Machine-learning estimates, not calculations

thulium(10-11) (P6<sub>3</sub>/mmc) deposited on LuPd(110) (Pm-3m); ML-r2SCAN+rVV10; work of separation (WoS) 2.43 J/m^2